Approximate values: calculated results with some random noise added.

With the approximate DFT-r2SCAN functional, the lowest obtained energy ΔE_min at 4.78 Å defect spacing and charge 0, measured from the closest-pair configuration for F on O's site next to Zn on In's site in bixbyite In2O3 (Ia-3) works out to about 0.3 eV.
For the lowest obtained energy ΔE_min at 4.5 Å defect spacing and charge +2, measured from the closest-pair configuration for the complex formed by a substitutional carbon impurity at the gallium site and a substitutional tin impurity at the gallium site in gallium mononitride, the approximate DFT-r2SCAN value is about -0.09 eV.
Density functional theory with approximate DFT-r2SCAN puts the lowest obtained energy ΔE_min at 3.93 Å defect spacing and charge +2, measured from the closest-pair configuration for the complex formed by a substitutional fluorine impurity at the oxygen site and a substitutional antimony impurity at the germanium site in rutile germanium oxide (No. 136) at -0.4 eV.
Property: lowest obtained energy ΔE_min at 4.3 Å defect spacing and charge 0, measured from the closest-pair configuration; system: C on O's site next to a vacancy of O in monoclinic ZrO2 (P21/c); approximate DFT-r2SCAN value: 0.6 eV.
Approximate DFT-r2SCAN predicts the lowest obtained energy ΔE_min at 4.97 Å defect spacing and charge +2, measured from the closest-pair configuration for the complex formed by a substitutional silicon impurity at the scandium site and a substitutional silicon impurity at the scandium site in cubic scandium(III) oxide to be about 0.58 eV.
Within approximate DFT-r2SCAN, the lowest obtained energy ΔE_min at 4.51 Å defect spacing and charge +2, measured from the closest-pair configuration for the complex formed by a substitutional fluorine impurity at the oxygen site and a substitutional germanium impurity at the yttrium site in cubic yttrium(III) oxide comes to 0.6 eV.
For reference, the approximate DFT-r2SCAN lowest obtained energy ΔE_min at 5.39 Å defect spacing and charge -3, measured from the closest-pair configuration for the complex formed by a substitutional silver impurity at the zinc site and the zinc vacancy in sphalerite (zinc(II) sulfide) (remark: Ag_Zn–v_Zn can rearrange into a lower defect) is about -0.50 eV.
Q: What is the approximate DFT-r2SCAN lowest obtained energy ΔE_min at 3.85 Å defect spacing and charge +2, measured from the closest-pair configuration for the complex formed by a substitutional phosphorus dopant and a substitutional phosphorus dopant in elemental silicon? A: -0.63 eV.
Checked the approximate DFT-r2SCAN lowest obtained energy ΔE_min at 3.85 Å defect spacing and charge +2, measured from the closest-pair configuration for the complex formed by a substitutional germanium impurity at the aluminum site and a substitutional hafnium impurity at the aluminum site in α-aluminium oxide (No. 167) and got about 0.00 eV.
Turning to Al on Sn's site next to F on O's site in rutile SnO2 (P42/mnm), the approximate DFT-r2SCAN lowest obtained energy ΔE_min at 4.83 Å defect spacing and charge 0, measured from the closest-pair configuration amounts to 0.66 eV.
The approximate DFT-r2SCAN functional places the lowest obtained energy ΔE_min at 3.74 Å defect spacing and charge 0, measured from the closest-pair configuration for the complex formed by a substitutional beryllium impurity at the gallium site and a substitutional oxygen impurity at the nitrogen site in gallium mononitride at 0.60 eV.
Density functional theory with approximate DFT-r2SCAN puts the lowest obtained energy ΔE_min at 4.21 Å defect spacing and charge -2, measured from the closest-pair configuration for the complex formed by a substitutional nitrogen impurity at the oxygen site and a substitutional nitrogen impurity at the oxygen site in magnesium monoxide at about -0.22 eV.
According to approximate DFT-r2SCAN, the lowest obtained energy ΔE_min at 4.84 Å defect spacing and charge +2, measured from the closest-pair configuration for the complex formed by a substitutional silicon impurity at the gallium site and a substitutional tellurium impurity at the arsenic site in CuAu-type GaInAs₂ (an ordered alloy) equals about -0.28 eV.
Approximate DFT-r2SCAN | the complex formed by a substitutional boron impurity at the silicon site and a substitutional phosphorus impurity at the silicon site in zinc-blende SiGe (an ordered alloy) (remark: B_Si–P_Si(0) can rearrange into a lower defect) | lowest obtained energy ΔE_min at 5.55 Å defect spacing and charge 0, measured from the closest-pair configuration | about -0.1 eV
The entry for P on N's site next to Sc on Ga's site in wurtzite GaN (P63mc) records the approximate DFT-r2SCAN lowest obtained energy ΔE_min at 3.73 Å defect spacing and charge 0, measured from the closest-pair configuration as about -0.3 eV.
System: Mg on In's site next to Mg on In's site in zinc-blende InP (F-43m); functional: approximate DFT-r2SCAN; lowest obtained energy ΔE_min at 5.91 Å defect spacing and charge -2, measured from the closest-pair configuration: about -0.2 eV.
For the lowest obtained energy ΔE_min at 3.65 Å defect spacing and charge -1, measured from the closest-pair configuration for the complex formed by a substitutional magnesium impurity at the gallium site and a substitutional sulfur impurity at the oxygen site in β-gallia, the approximate DFT-r2SCAN value is -0.17 eV.
Approximate DFT-r2SCAN lowest obtained energy ΔE_min at 3.53 Å defect spacing and charge 0, measured from the closest-pair configuration for the complex formed by a substitutional calcium impurity at the gallium site and a substitutional fluorine impurity at the oxygen site in beta-gallia (No. 12): 0.61 eV.
